# Predictions of a model fitted to DFT for materials that may not exist

According to ML-r2SCAN meta-GGA, TaZr9Al2 (P4/mmm) has a λ × ρ0 of 18.1 ×10⁻¹⁶ Ω m². At the ML-r2SCAN meta-GGA level, Hf9Sc6N4 (Pmn2_1) shows a λ × ρ0 of 30.6 ×10⁻¹⁶ Ω m².